Neural-network predictions for materials that may not exist:

Calculations on the Ti3Sb/ZnO (0001) contact with ML-DFT (r2SCAN) yield an interfacial energy per unit area (γ_int) of -4.41 J m⁻².

Calculations on the TaIr3/CdZnTe2 (001) contact with ML-DFT (r2SCAN) yield an interfacial energy per unit area (γ_int) of 1.53 J m⁻².

Calculations on the Yb3Si5/GaN (10-10) contact with ML-DFT (r2SCAN) yield an interfacial energy per unit area (γ_int) of 0.93 J m⁻².

With ML-DFT (r2SCAN), we obtain for the TaNi3/H-terminated diamond (001) contact an interfacial energy per unit area (γ_int) of 2.58 J m⁻².

With ML-DFT (r2SCAN), we obtain for the Sc3RuC4/H-terminated diamond (001) contact an interfacial energy per unit area (γ_int) of 1.68 J m⁻².

With ML-DFT (r2SCAN), we obtain for the ErGa2/Ga2AsSb (110) contact an interfacial energy per unit area (γ_int) of 0.50 J m⁻².

With ML-DFT (r2SCAN), we obtain for the LaH2/InGaP2 (001) contact an interfacial energy per unit area (γ_int) of -1.09 J m⁻².

With ML-DFT (r2SCAN), we obtain for TiSi2 on InGaAs2(001) an interfacial energy per unit area (γ_int) of 0.92 J m⁻².